ML estimates:

| crystal | symmetry | theory | result |
|---|---|---|---|
| rhombohedral Au₃K₂RbSb₂ | R3̄m, rhombohedral | ML-r2SCAN+rVV10 | ΔE to next CB 0.73 eV |
| K<sub>2</sub>UO<sub>2</sub>S<sub>2</sub> | C2/m | ML-r2SCAN shifted to the HSE06 gap with spin–orbit coupling | absorption coefficient at 589 nm from direct transitions 0.0 per μm |